Predictions of a model fitted to DFT for materials that may not exist

amorphous Ge30Sb12Se58 (at.%) was studied in an ML model of a learned potential, where its mass density ρm equals 4.53 g cm⁻³.
Bi8SbTe6As (P-1) was studied in ML-r2SCAN+rVV10, where its estimated bandgap equals 0.00 eV.
amorphous Si0.9Y0.09Mg0.01O1.23N0.48 was studied in ML-DFT-r2SCAN (remark: a learned potential made the glass), where its ΔE_form equals -2.37 eV atom⁻¹.
the cubic CoGa(110)/cubic VFeSb(110) interface was studied in ML-r2SCAN+rVV10 with HSE06 band edges (remark: this method failed a lab check), where its n-type barrier height equals 0.54 eV.
Co migration by the vacancy mechanism in CoSn (P6/mmm) (path: the easiest) was studied in ML-r2SCAN on a learned potential's paths, where its diffusion barrier equals 1.70 eV.
The (221) surface of SnH2 (P42/mnm) was studied in ML-DFT-r2SCAN, where its ionisation energy equals 4.97 eV.
Within ML-r2SCAN+rVV10 with HSE06 band edges, Nb on Ge's site in Cr2GeS5 (P1) (remark: further charges may be stable) is found to have a trap level Et − Ev (0/-) of 1.65 eV.
the a-Hf0.9Si0.1O2/InAlAs2 heterojunction was studied in ML-r2SCAN with hybrid band edges, after melting in r2SCAN (remark: this method failed a lab check), where its electron barrier height equals 1.96 eV.
Within ML-r2SCAN+rVV10, amorphous Ti0.48Si0.31Y0.12Al0.09O0.78N0.75 (remark: a learned potential made the glass) is found to have a material density of 3.84 g cm⁻³.
Within ML-DFT-r2SCAN, pyrochlore Eu2Ti2O7 is found to have a shear modulus μ of 98 GPa.
C13H8O3S (C2/c) was studied in ML-r2SCAN+rVV10, where its hole mass equals 6.6 m_0.
The (2 0 1) facet of BiB2S4 (P4/nnc) (from the bulk band edges) was studied in ML-DFT-r2SCAN, where its ionisation energy equals 6.10 eV.
Within ML-r2SCAN and r2SCAN+rVV10, Al4SnSb2Se (I-42m) is found to have an electronic part of the relative permittivity (εel) of 10.3.
crystalline W3MoC4 on amorphous HfO2 was studied in ML-DFT-r2SCAN (remark: a learned potential made the glass; this method failed a lab check), where its effective work function of the metal on the dielectric equals 4.24 eV.
Within ML-r2SCAN+U, MgMn3Cd2O6 (I-42d) is found to have a bulk modulus of 122 GPa.
the Nb3Au2–c-BN(001) interface was studied in ML-r2SCAN with HSE06 band edges (remark: this method failed a lab check), where its n-type barrier height equals 3.36 eV.